formula  symmetry  method  clamped-ion permittivity ε∞ computed with the r2SCAN functional
Ra2SrSe3  P-3m1  ML-r²SCAN  4.7